Output of a DFT surrogate

compound; space group; functional; predicted band gap [eV]
Mg3BeO4; I-42m; ML-evGW0; 7.51